Estimated by a model fitted to DFT

## monoclinic HfO2 in #14, Mn at an interstitial site neighboring Li at an interstitial site (Mn_i–Li_i)
ML-estimated HSE06 results
pairing energy (n-type limit, E_F = E_c, positive means attraction): 0.31 eV